Machine-learning estimates, not calculations

| formula | theory | remark | result |
|---|---|---|---|
| P-3m1 MgAl2C2(0001) on R3m ZrCl2(0001) | ML-estimated r2SCAN+rVV10 | - | work per unit area to separate the interface into two free surfaces 0.3 J m⁻² |
| NdMg2(111) (Fd-3m) on top of MoS2(0001) (P6_3/mmc) | ML-estimated r2SCAN+rVV10 | this method failed a lab check: work of separation | work per unit area to separate the interface into two free surfaces 1.3 J m⁻² |
| Pm-3m LaZn(110) on P4/mmm FePd(001) | ML-estimated r2SCAN+rVV10 | - | work per unit area to separate the interface into two free surfaces 3 J m⁻² |
| Zn(0001) (P6_3/mmc) on top of SrAgP(0001) (P6_3/mmc) | ML-estimated r2SCAN+rVV10 | this method failed a lab check: work of separation | work per unit area to separate the interface into two free surfaces 1.1 J m⁻² |
| YH2(111) (Fm-3m) on top of CuAlS2(101) (I-42d) | ML-estimated r2SCAN+rVV10 | this method failed a lab check: work of separation | work per unit area to separate the interface into two free surfaces 1.2 J m⁻² |
| P-62m Pt2Ge(10-10) on Ia-3 AgSbF6(100) | ML-estimated r2SCAN+rVV10 | this method failed a lab check: work of separation | work per unit area to separate the interface into two free surfaces 1 J m⁻² |
| NbPd3(001) (I4/mmm) on top of ZrSi(010) (Cmcm) | ML-estimated r2SCAN+rVV10 | - | work per unit area to separate the interface into two free surfaces 4.7 J m⁻² |
| Ag2GeS3(010) (Cmc2_1) on top of MoSe2(0001) (P6_3/mmc) | ML-estimated r2SCAN+rVV10 | - | work per unit area to separate the interface into two free surfaces 0.3 J m⁻² |
| Ce(001) on KBr(001) (rock salt structure) | ML-estimated r2SCAN+rVV10 | this method failed a lab check: a work of adhesion's change between two substrates | reversible work per unit area to separate the interface into two free surfaces 0.4 J m⁻² |
| Pm(0001) (P6_3/mmc) on top of Pd2Si(0001) (P-62m) | ML-estimated r2SCAN+rVV10 | - | work per unit area to separate the interface into two free surfaces 3.5 J m⁻² |
| In(110) (I4/mmm) on top of Ti3Se4(10-10) (P6_3/m) | ML-estimated r2SCAN+rVV10 | - | work per unit area to separate the interface into two free surfaces 1.1 J m⁻² |
| In(001) (I4/mmm) on top of Sr4As2O(001) (I4/mmm) | ML-estimated r2SCAN+rVV10 | this method failed a lab check: work of separation | work per unit area to separate the interface into two free surfaces 0.9 J m⁻² |
| SrTl(110) (Pm-3m) on top of ScAlN2(010) (Pmc2_1) [wurtzite (10-10)] | ML-estimated r2SCAN+rVV10 | this method failed a lab check: work of separation | work per unit area to separate the interface into two free surfaces 1.4 J m⁻² |
| GeTe(11-20) (R3m) on top of Ca2Nb2O7(110) (Fd-3m) | ML-estimated r2SCAN+rVV10 | - | work per unit area to separate the interface into two free surfaces 0.4 J m⁻² |
| HfB2(10-11) (P6/mmm) on top of RuAl(100) (Pm-3m) | ML-estimated r2SCAN+rVV10 | - | work per unit area to separate the interface into two free surfaces 5.9 J m⁻² |
| IrO2(100) (P4_2/mnm) on top of Cu2HgGeS4(110) (I-42m) | ML-estimated r2SCAN+rVV10 | this method failed a lab check: work of separation | work per unit area to separate the interface into two free surfaces 1.5 J m⁻² |